Machine-learning estimates, not calculations

* cubic NdTe(100)/tetragonal Gd2BiO2(001) interface: ML-estimated r2SCAN+rVV10 work of separation 1.72 J/m²
* I4/mmm TiH2(101) on P4/nmm NdSF(001): ML-estimated r2SCAN+rVV10 (remark: this method failed a lab check: work of separation) work of separation 0.98 J/m²
* cubic ZrIr3(110)/tetragonal Sr3Ti2O7(001) interface: ML-estimated r2SCAN+rVV10 (remark: this method failed a lab check: work of separation) work of separation 1.96 J/m²
* tetragonal Ti4O5(101)/tetragonal Nb5Se4(100) interface: ML-estimated r2SCAN+rVV10 work of separation 1.47 J/m²
* Pm-3n Mo3Si(111) on Fm-3m Pb(100): ML-estimated r2SCAN+rVV10 work of separation 2.39 J/m²
* hexagonal Hf(10-10)/orthorhombic Cu2CdSiS4(010) interface: ML-estimated r2SCAN+rVV10 (remark: this method failed a lab check: work of separation) work of separation 2.12 J/m²
* Fm-3m Fe3Si(111) on Ccce AuSn4(001): ML-estimated r2SCAN+rVV10 work of separation 2.74 J/m²
* P21/c MoO2(10-1) on Fd-3m YPt2(111): ML-estimated r2SCAN+rVV10 work of separation 3.28 J/m²
* Ba(110) deposited on CaO(001): ML-estimated r2SCAN+rVV10 (remark: this method failed a lab check: a work of adhesion's change between two substrates) work of separation 0.42 J/m²
* monoclinic TaAs2(10-1)/orthorhombic Cu3Al(100) interface: ML-estimated r2SCAN+rVV10 work of separation 1.82 J/m²
* Be(0001) deposited on Li2O(111): ML-estimated r2SCAN+rVV10 (remark: this method failed a lab check: a work of adhesion's change between two substrates) work of separation 0.63 J/m²
* tetragonal In(110)/cubic HoRh(110) interface: ML-estimated r2SCAN+rVV10 work of separation 2.08 J/m²
* P63/mmc CaIn2P2(0001) on Pnma CaH2(001): ML-estimated r2SCAN+rVV10 work of separation 1.06 J/m²
* cubic AlAs(110)/orthorhombic PdSe2(001) interface: ML-estimated r2SCAN+rVV10 work of separation 0.41 J/m²
* orthorhombic RuAl2(001)/cubic Rb2S(111) interface: ML-estimated r2SCAN+rVV10 work of separation 0.37 J/m²
* rhombohedral Ti5Al2C3(0001)/cubic Cu2O(111) interface: ML-estimated r2SCAN+rVV10 (remark: this method failed a lab check: work of separation) work of separation 5.3 J/m²